Task: estimate the ML-r²SCAN result for SrGeN2 (space group R-3m, #166).
Answer: εs 35